Estimates for ideal, clean interfaces

We ran estimated r2SCAN+rVV10 on Ag<sub>2</sub>MoO<sub>4</sub> (110) (Fd-3m) on top of Ga<sub>2</sub>AsP (100) (P-4m2) [zincblende (110)] and found that its work per unit area to separate the interface into two free surfaces is 1.18 J m-2.

When Ge (111) (Fd-3m) on top of Sr<sub>3</sub>P<sub>2</sub>O<sub>8</sub> (01-12) (R-3m) is calculated with estimated r2SCAN+rVV10, the work per unit area to separate the interface into two free surfaces is 0.68 J m-2.

We ran estimated r2SCAN+rVV10 on Hf(0001) on Y2Si2O7(111) (thortveitite structure) (remark: this method failed a lab check: a work of adhesion's change between two substrates) and found that its reversible work per unit area to separate the interface into two free surfaces is 1.64 J m-2.

We ran estimated r2SCAN+rVV10 on TaNi<sub>3</sub> (010) (Pmmn) on top of NiAl (110) (Pm-3m) and found that its work per unit area to separate the interface into two free surfaces is 4.09 J m-2.

When Cmcm LaRh(010) on Pnma Ir3Si4(100) is calculated with estimated r2SCAN+rVV10, the work per unit area to separate the interface into two free surfaces is 2.84 J m-2.

When Cu<sub>3</sub>Al (100) (Pmmn) on top of NbSe<sub>2</sub> (0001) (P6<sub>3</sub>/mmc) is calculated with estimated r2SCAN+rVV10, the work per unit area to separate the interface into two free surfaces is 1.3 J m-2.

We ran estimated r2SCAN+rVV10 on Ir(111) on Ta-ended TaN(0001) (ε-TaN structure) (remark: this method has passed no lab check, and failed one on pairs that react) and found that its reversible work per unit area to separate the interface into two free surfaces is 6.69 J m-2.

We ran estimated r2SCAN+rVV10 on a film of Sb (0001) on MoN-ended MoN (11−20) (δ-MoN type) (remark: this method has passed no lab check, and failed one on pairs that react) and found that its reversible work per unit area to separate the interface into two free surfaces is 1.31 J m-2.

When Pd (110) (Fm-3m) on top of TiSb<sub>2</sub> (112) (I4/mcm) is calculated with estimated r2SCAN+rVV10, the work per unit area to separate the interface into two free surfaces is 3.45 J m-2.

We ran estimated r2SCAN+rVV10 on CoAl (110) (Pm-3m) on top of MgCu<sub>2</sub> (110) (Fd-3m) and found that its work per unit area to separate the interface into two free surfaces is 3.31 J m-2.

When Ti<sub>4</sub>O<sub>5</sub> (101) (I4/m) on top of CaCd<sub>2</sub>As<sub>2</sub> (0001) (P-3m1) is calculated with estimated r2SCAN+rVV10 (remark: this method failed a lab check: work of separation), the work per unit area to separate the interface into two free surfaces is 1.94 J m-2.

When TaC (100) (Fm-3m) on top of ThRh<sub>3</sub> (100) (Pm-3m) is calculated with estimated r2SCAN+rVV10, the work per unit area to separate the interface into two free surfaces is 4 J m-2.

When Re (10-10) (P6<sub>3</sub>/mmc) on top of AuSn (10-11) (P6<sub>3</sub>/mmc) is calculated with estimated r2SCAN+rVV10, the work per unit area to separate the interface into two free surfaces is 2.78 J m-2.

When Zr<sub>5</sub>Te<sub>4</sub> (110) (I4/m) on top of Re (0001) (P6<sub>3</sub>/mmc) is calculated with estimated r2SCAN+rVV10, the work per unit area to separate the interface into two free surfaces is 2.19 J m-2.

When P63/mcm Nb5N6(10-10) on Pm-3n Nb3Au(100) is calculated with estimated r2SCAN+rVV10, the work per unit area to separate the interface into two free surfaces is 4.75 J m-2.

We ran estimated r2SCAN+rVV10 on Ag<sub>2</sub>F (01-11) (P-3m1) on top of NiSi (111) (Pnma) and found that its work per unit area to separate the interface into two free surfaces is 2.11 J m-2.

When Tl (0001) (P6<sub>3</sub>/mmc) on top of CoSi (111) (P2<sub>1</sub>3) is calculated with estimated r2SCAN+rVV10, the work per unit area to separate the interface into two free surfaces is 2.03 J m-2.

We ran estimated r2SCAN+rVV10 on Au (111) (Fm-3m) on top of Ti<sub>2</sub>O<sub>3</sub> (11-20) (R-3c) and found that its work per unit area to separate the interface into two free surfaces is 1.33 J m-2.

We ran estimated r2SCAN+rVV10 on Cr<sub>5</sub>B<sub>3</sub> (101) (I4/mcm) on top of LaPb<sub>3</sub> (100) (Pm-3m) and found that its work per unit area to separate the interface into two free surfaces is 2.68 J m-2.

We ran estimated r2SCAN+rVV10 on ZnSe<sub>2</sub> (110) (Pa-3) on top of RbTmS<sub>2</sub> (10-14) (R-3m) and found that its work per unit area to separate the interface into two free surfaces is 0.58 J m-2.

We ran estimated r2SCAN+rVV10 on Ir<sub>2</sub>P (100) (Fm-3m) on top of TiB<sub>2</sub> (10-12) (P6/mmm) and found that its work per unit area to separate the interface into two free surfaces is 5.73 J m-2.

When a film of Cu (111) on Sn-ended SrSnO<sub>3</sub> (010) (orthorhombic perovskite type) is calculated with estimated r2SCAN+rVV10 (remark: this method failed a lab check: a work of adhesion's change between two substrates), the reversible work per unit area to separate the interface into two free surfaces is 1.59 J m-2.

When HoMg (110) (Pm-3m) on top of Rb<sub>2</sub>O (110) (Fm-3m) is calculated with estimated r2SCAN+rVV10 (remark: this method failed a lab check: work of separation), the work per unit area to separate the interface into two free surfaces is 1.26 J m-2.

When P-6m2 MoP(10-10) on Fm-3m TbAs(100) is calculated with estimated r2SCAN+rVV10, the work per unit area to separate the interface into two free surfaces is 1.35 J m-2.